Surrogate-model predictions

Task: estimate the estimated r²SCAN+rVV10 result for an orthorhombic SrSn (010)/tetragonal Pd₄S (100) junction.
Answer: interface separation energy 2.3 J m-2

Q: What does estimated r²SCAN+rVV10 give for Pnma Pd3B(001) on P4/mcc NbTe4(110)?
A: The interface separation energy is 1.4 J m-2.

Task: estimate the estimated r²SCAN+rVV10 result for a tetragonal NbRu (101)/tetragonal Hf₃Te₂ (001) junction.
Answer: interface separation energy 1.5 J m-2

Q: What does estimated r²SCAN+rVV10 give for an orthorhombic HfSi (110)/B1 KF (100) junction (remark: this method failed a lab check: work of separation)?
A: The interface separation energy is 0.7 J m-2.

Task: estimate the estimated r²SCAN+rVV10 result for CoAl(110) on TaB(101) (CrB structure) (remark: this method has passed no lab check, and failed one on pairs that react).
Answer: work of interfacial separation per unit area 3.9 J m-2

Task: estimate the estimated r²SCAN+rVV10 result for a TaN (10-11) (P-62m)/tetragonal Ta₂Si (211) junction.
Answer: interface separation energy 4.1 J m-2

Task: estimate the estimated r²SCAN+rVV10 result for Pm-3m ZrRh3(100) on P63mc InN(10-10) (remark: this method failed a lab check: work of separation).
Answer: interface separation energy 3 J m-2

Task: estimate the estimated r²SCAN+rVV10 result for CuZn (110) on C-ended ζ-Fe2N-structured W₂C (110) (remark: this method has passed no lab check, and failed one on pairs that react).
Answer: work of interfacial separation per unit area 2.6 J m-2

Q: What does estimated r²SCAN+rVV10 give for Fm-3m Co2MnSn(110) on Fd-3m ScNi2(111)?
A: The interface separation energy is 3.8 J m-2.

Q: What does estimated r²SCAN+rVV10 give for a hexagonal MoSe₂ (0001)/rhombohedral La₄Ti₃O₁₂ (0001) junction?
A: The interface separation energy is 0.5 J m-2.

Task: estimate the estimated r²SCAN+rVV10 result for a CaCu5-type YCo₅ (0001)/trigonal Li₂CeP₂ (0001) junction (remark: this method failed a lab check: work of separation).
Answer: interface separation energy 2.2 J m-2

Q: What does estimated r²SCAN+rVV10 give for an orthorhombic PtGe₂ (110)/cubic CdS (110) junction (remark: this method failed a lab check: work of separation)?
A: The interface separation energy is 0.7 J m-2.

Q: What does estimated r²SCAN+rVV10 give for Fm-3m Ag(110) on P4/mbm V3B2(201)?
A: The interface separation energy is 2.6 J m-2.

Q: What does estimated r²SCAN+rVV10 give for Cr(110) on Al-ended LiAlO2(101) (γ-LiAlO2 structure) (remark: this method failed a lab check: a work of adhesion's change between two substrates)?
A: The work of interfacial separation per unit area is 1.9 J m-2.

Task: estimate the estimated r²SCAN+rVV10 result for a tetragonal Zr₂Ni (101)/orthorhombic RbO (011) junction (remark: this method failed a lab check: work of separation).
Answer: interface separation energy 0.9 J m-2

Task: estimate the estimated r²SCAN+rVV10 result for a full-Heusler Co₂MnSn (100)/tetragonal AgLaOS (102) junction (remark: this method failed a lab check: work of separation).
Answer: interface separation energy 2.2 J m-2